Machine-learning estimates, not calculations

At the ML-predicted r²SCAN+rVV10 level, β′-TaRu (101) on a fcc Au (100) substrate shows a work of separation of 3.61 J/m².

At the ML-predicted r²SCAN+rVV10 level, tetragonal FePd (001) on a cubic Si (100) substrate (remark: this method failed a lab check: work of separation) shows a work of separation of 4.59 J/m².

At the ML-predicted r²SCAN+rVV10 level, cubic Laves phase ZrW2 (110) on a cubic Na2S (110) substrate (remark: this method failed a lab check: work of separation) shows a work of separation of 1.39 J/m².

At the ML-predicted r²SCAN+rVV10 level, γ′-Cu3Al (001) on an orthorhombic Ru5Si3 (010) substrate shows a work of separation of 4.21 J/m².

According to ML-predicted r²SCAN+rVV10, cubic ZrB12 (100) on an orthorhombic K2Se3 (010) substrate (remark: this method failed a lab check: work of separation) has a work of separation of 2.09 J/m².

According to ML-predicted r²SCAN+rVV10, tetragonal Pd4S (100) on a trigonal Se (10-10) substrate (remark: this method failed a lab check: work of separation) has a work of separation of 1.99 J/m².

According to ML-predicted r²SCAN+rVV10, tetragonal CdGeAs2 (110) on a cubic CaO (100) substrate has a work of separation of 0.5 J/m².

At the ML-predicted r²SCAN+rVV10 level, cubic CsPbBr3 (110) on a perovskite SrBiO3 (010) substrate shows a work of separation of 0.8 J/m².

At the ML-predicted r²SCAN+rVV10 level, tetragonal FePt (100) on a PuBr3-type DyCl3 (010) substrate (remark: this method failed a lab check: work of separation) shows a work of separation of 0.88 J/m².

According to ML-predicted r²SCAN+rVV10, orthorhombic CoB (110) on a cubic NbC (100) substrate has a work of separation of 2.93 J/m².

According to ML-predicted r²SCAN+rVV10, L12 VRh3 (100) on an orthorhombic Ta3N5 (110) substrate (remark: this method failed a lab check: work of separation) has a work of separation of 3.1 J/m².

According to ML-predicted r²SCAN+rVV10, chalcopyrite-type CuPN2 (101) on a tetragonal GeO2 (100) substrate has a work of separation of 1.19 J/m².

At the ML-predicted r²SCAN+rVV10 level, tetragonal Nb5Ge3 (110) on a fcc Pb (100) substrate shows a work of separation of 2.09 J/m².

At the ML-predicted r²SCAN+rVV10 level, orthorhombic YCuS2 (100) on a monoclinic ZrO2 (111) substrate shows a work of separation of 1.05 J/m².

According to ML-predicted r²SCAN+rVV10, tetragonal W2B (211) on a cubic LaMg (100) substrate has a work of separation of 3.24 J/m².

According to ML-predicted r²SCAN+rVV10, C2/m CuAl(001) on Pm-3m Ti3InN(100) has a work of separation of 2.91 J/m².

According to ML-predicted r²SCAN+rVV10, hexagonal Ta5N6 (0001) on a hexagonal Ru (0001) substrate has a work of separation of 2.82 J/m².

At the ML-predicted r²SCAN+rVV10 level, AlB2-type YSi2 (10-11) on a cubic TiIr3 (100) substrate shows a work of separation of 4.6 J/m².

According to ML-predicted r²SCAN+rVV10, tetragonal WB (001) on a rhombohedral RbTbSe2 (10-14) substrate (remark: this method failed a lab check: work of separation) has a work of separation of 0.86 J/m².

At the ML-predicted r²SCAN+rVV10 level, cubic LaZn (100) on an orthorhombic MgGeN2 (010) substrate (remark: this method failed a lab check: work of separation) shows a work of separation of 2.82 J/m².

At the ML-predicted r²SCAN+rVV10 level, γ′-Cu3Al (021) on a hexagonal VB2 (10-11) substrate shows a work of separation of 2.95 J/m².

According to ML-predicted r²SCAN+rVV10, Pbam Ti9Se2(010) on I4/mmm La2BiO2(103) has a work of separation of 1.48 J/m².

At the ML-predicted r²SCAN+rVV10 level, cubic ZnS (100) on a rock-salt CdO (100) substrate shows a work of separation of 0.95 J/m².

At the ML-predicted r²SCAN+rVV10 level, the Ir (111)–C54-structured TiSi2 (010) interface (remark: this method has passed no lab check, and failed one on pairs that react) shows a work of separation of 4.53 J/m².

According to ML-predicted r²SCAN+rVV10, tetragonal Sr2ZnN2 (110) on a wurtz-kesterite Ag2ZnSiS4 (010) substrate has a work of separation of 0.8 J/m².

At the ML-predicted r²SCAN+rVV10 level, I4/mcm TiSb2(112) on P4/mmm MnGa(001) shows a work of separation of 2.65 J/m².

At the ML-predicted r²SCAN+rVV10 level, hexagonal Nd (0001) on a hexagonal YCu5 (11-21) substrate shows a work of separation of 2.44 J/m².

At the ML-predicted r²SCAN+rVV10 level, P-4m2 CdZnTe2(001) [zincblende (100)] on Pm-3m PbTiO3(100) shows a work of separation of 0.6 J/m².

At the ML-predicted r²SCAN+rVV10 level, α-Pt2Si (100) on a tetragonal TaO2 (101) substrate shows a work of separation of 2.12 J/m².

According to ML-predicted r²SCAN+rVV10, orthorhombic CsO (011) on an orthorhombic CsS (011) substrate has a work of separation of 0.23 J/m².

At the ML-predicted r²SCAN+rVV10 level, oP10-CrB4 (100) on a trigonal TiTe2 (0001) substrate shows a work of separation of 1.91 J/m².

According to ML-predicted r²SCAN+rVV10, chalcopyrite CuAlTe2 (103) on a cubic KCl (110) substrate has a work of separation of 0.26 J/m².